Output of a DFT surrogate for materials that may not exist (not calculations)

With ML-r2SCAN+rVV10, we obtain for Ni(001) on VN(110) (rock salt structure) (remark: this method failed a lab check) a W_sep of 3.9 J m-2.
Calculations on a film of V(110) on FeB-structured TiSi(210) with ML-r2SCAN+rVV10 (remark: this method failed a lab check) yield a W_sep of 4.1 J m-2.
Calculations on a film of CoAl(110) on rutile-structured SnO2(101) with ML-r2SCAN+rVV10 (remark: this method failed a lab check) yield a W_sep of 2.6 J m-2.
With ML-r2SCAN+rVV10, we obtain for Pd(111) on ReO3(110) (rhenium trioxide structure) (remark: this method failed a lab check) a W_sep of 0.7 J m-2.
Calculations on a film of Tl(0001) on rutile-structured MgF2(100) with ML-r2SCAN+rVV10 (remark: this method failed a lab check) yield a W_sep of 0.2 J m-2.
With ML-r2SCAN+rVV10, we obtain for a film of Pd(001) on fluorite-structured NiSi2(110) (remark: this method failed a lab check) a W_sep of 4.3 J m-2.
With ML-r2SCAN+rVV10, we obtain for a film of Pt(001) on C40-structured NbSi2(11−21) (remark: this method failed a lab check) a W_sep of 5.0 J m-2.
With ML-r2SCAN+rVV10, we obtain for Cd(0001) on Mo2C(110) (ζ-Fe2N structure) (remark: this method failed a lab check) a W_sep of 2.4 J m-2.
Calculations on a film of Ag(111) on Mg-ended aluminium diboride-structured MgB2(0001) with ML-r2SCAN+rVV10 (remark: this method failed a lab check) yield a W_sep of 2.2 J m-2.
With ML-r2SCAN+rVV10, we obtain for a film of Pd(111) on V-ended A15-structured V3Si(111) (remark: this method failed a lab check) a W_sep of 4.7 J m-2.
With ML-r2SCAN+rVV10, we obtain for CuAu(101) on C-ended Ti3AlC(001) (antiperovskite structure) (remark: this method failed a lab check) a W_sep of 2.9 J m-2.
Calculations on Zn(0001) on Sr-ended SrVO3(001) (cubic perovskite structure) with ML-r2SCAN+rVV10 (remark: this method failed a lab check) yield a W_sep of 0.8 J m-2.
With ML-r2SCAN+rVV10, we obtain for a film of Cu(111) on fluorite-structured BaF2(110) (remark: this method failed a lab check) a W_sep of 0.4 J m-2.
Calculations on a film of Zn(0001) on Ti-ended 211 MAX-structured Ti2SC(0001) with ML-r2SCAN+rVV10 (remark: this method failed a lab check) yield a W_sep of 3.4 J m-2.
Calculations on a film of Pb(001) on rutile-structured IrO2(100) with ML-r2SCAN+rVV10 (remark: this method failed a lab check) yield a W_sep of 1.9 J m-2.
Calculations on In(101) on Pt2Si(100) (ThH2 structure) with ML-r2SCAN+rVV10 (remark: this method failed a lab check) yield a W_sep of 2.2 J m-2.
Calculations on a film of V(110) on orthorhombic perovskite-structured YAlO3(010) with ML-r2SCAN+rVV10 (remark: this method failed a lab check) yield a W_sep of 3.1 J m-2.
Calculations on a film of W(110) on rock salt-structured HfC(110) with ML-r2SCAN+rVV10 (remark: this method failed a lab check) yield a W_sep of 5.2 J m-2.
Calculations on a film of Al3Sc(111) on ZrO2(001) (baddeleyite type) with ML-r2SCAN+rVV10 (remark: this method failed a lab check) yield a W_sep of 1.5 J m-2.
Calculations on a film of Cu3Au(111) on Zr-ended 211 MAX-structured Zr2SnC(0001) with ML-r2SCAN+rVV10 (remark: this method failed a lab check) yield a W_sep of 3.9 J m-2.
Calculations on a film of Sr(001) on FeB-structured TiSi(110) with ML-r2SCAN+rVV10 (remark: this method failed a lab check) yield a W_sep of 1.4 J m-2.
With ML-r2SCAN+rVV10, we obtain for a film of Cu(001) on fluorite-structured BaF2(110) (remark: this method failed a lab check) a W_sep of 0.4 J m-2.
Calculations on Ni(001) on WC-ended W2C(110) (ζ-Fe2N structure) with ML-r2SCAN+rVV10 (remark: this method failed a lab check) yield a W_sep of 4.6 J m-2.
With ML-r2SCAN+rVV10, we obtain for a film of Al(111) on Y-ended aluminium diboride-structured YB2(11−21) (remark: this method failed a lab check) a W_sep of 2.0 J m-2.